Machine-learning estimates, not calculations

At the estimated r2SCAN+rVV10 level, CsCl-type NdCd(110) grown on cubic RuAl(110) shows a W_sep of 3.2 J/m².
According to estimated r2SCAN+rVV10, Cmcm ZrSi(010) on R-3m KYS2(10-11) (remark: this method failed a lab check: work of separation) has a W_sep of 0.6 J/m².